Compound & Symmetry & Functional & Polaron effective mass m*$_{p}$ (electron) [m₀] \\
\hline
Ba$_{3}$WN$_{4}$ & Pmn2$_{1}$ & ML-r2SCAN & 1.62 \\
Ag$_{5}$(PO$_{4}$)Se & P4/nmm & ML-r2SCAN & 0.344 \\
LaCrS3 & Pnma & ML-r2SCAN+rVV10 and r2SCAN & 0.78 \\
BaMgP2O7 & P-1 & ML-r2SCAN & 0.98 \\